Output of a DFT surrogate for possibly hypothetical materials (not first-principles results)

With ML-r²SCAN, we obtain for Pt₆Ga₈ZnTlSr₃ (P6̄2m, #189) a shear modulus of 27.1 GPa.
Calculations on Mg₂S₂Cl₃ (P1̄, #2) with ML-r²SCAN yield a shear modulus of 8.3 GPa.
Calculations on Mn4Cu23Pd12Rh9 (F-43m) with ML-r²SCAN+rVV10 yield a shear modulus of 61 GPa.
Calculations on WV₈Y₇O₃₂ (I4̄, #82) with ML-r²SCAN yield a shear modulus of 59 GPa.
With ML-r²SCAN, we obtain for TiTl12Po2O12 (P-1) a shear modulus of 8.2 GPa.
With ML-r²SCAN, we obtain for GaAg₂Se₃ (Cc, #9) a shear modulus of 10.3 GPa.
With ML-r²SCAN+rVV10, we obtain for Ga₂Zn₃CdAg₂S₈ (P4̄, #81) a shear modulus of 23.9 GPa.
Calculations on BaCo₂As₂O₈ (P3̄, #147) with ML-r²SCAN+U yield a shear modulus of 18.9 GPa.
Calculations on InRh₂Be₂ (P4/mbm, #127) with ML-r²SCAN yield a shear modulus of 74 GPa.
Calculations on Pd₂Cu₅Zn₄Sc₁₀ (P6₃/mmc, #194) with ML-r²SCAN yield a shear modulus of 36.5 GPa.
With ML-r²SCAN+rVV10, we obtain for V₂CsI₆ (P3̄1m, #162) a shear modulus of 6.0 GPa.
With ML-r²SCAN, we obtain for HgBa (Pm3̄m, #221) a shear modulus of 14.1 GPa.
With ML-r²SCAN+rVV10, we obtain for PdSi₄O₉N₂ (P1̄, #2) a shear modulus of 23.6 GPa.
Calculations on Au₂BaB₂ (I4/mmm, #139) with ML-PBEsol yield a shear modulus of 32.6 GPa.
With ML-r²SCAN, we obtain for AuCu₂Pd (I4/mmm, #139) a shear modulus of 48.4 GPa.
With ML-r²SCAN+rVV10, we obtain for TiCrTe₅ (P2₁/m, #11) a shear modulus of 17.3 GPa.
With ML-r²SCAN, we obtain for Zn₄Au₅ (P6₃/mcm, #193) a shear modulus of 25.1 GPa.
Calculations on Y6Sn2Pd4RhAu (Cmmm) with ML-r²SCAN yield a shear modulus of 31.6 GPa.
With ML-r²SCAN, we obtain for Ti₈GeO (I4₁md, #109) a shear modulus of 65 GPa.
With ML-PBEsol, we obtain for In₂PtOs₃ZrTiSr (Pmmn, #59) a shear modulus of 46.0 GPa.
Calculations on K₃IF₈ (I4/mmm, #139) with ML-r²SCAN yield a shear modulus of 15.7 GPa.
With ML-PBEsol, we obtain for Pd₂Ru₃ (P1̄, #2) a shear modulus of 120 GPa.
With ML-r²SCAN, we obtain for In₉Mg₂Ca₃ (Immm, #71) a shear modulus of 20.3 GPa.
With ML-r²SCAN, we obtain for In₅CuSc₆ (Cmmm, #65) a shear modulus of 35.6 GPa.